# ML estimates for known or invented materials (not simulated directly)

ML-r²SCAN+rVV10 run on CO (Pnma, #62) finished: static dielectric constant κ = 3.62
ML-DFT-r2SCAN run on chalcopyrite BeGeP2 finished: static dielectric constant κ = 10.7
ML-r²SCAN+U and HSE06 run on BaNiO8P2 (P-3, #147) finished: static dielectric constant κ = 10.9
ML-r²SCAN and HSE06 run on CuAu2Br8 (C2/m) finished: static dielectric constant κ = 7.1
ML-PBEsol+U run on La4Mo3O12 (P-1) finished: static dielectric constant κ = 23.5
ML-r²SCANh run on S2Se7TeZn10 (Pbca, #61) finished: static dielectric constant κ = 9.3
ML-PBE0 run on Bi2O7Si2 (C2/m, #12) finished: static dielectric constant κ = 18.2
ML-r²SCAN+U+rVV10, with HSE06's ε∞ run on CuFeMoO7 (P-1, #2) finished: static dielectric constant κ = 12.0